Values estimated by a neural network for possibly hypothetical materials

We ran ML-r2SCAN meta-GGA on PrYTiNiO7 (#13) and found that its conduction-band effective mass is 1.39 m₀.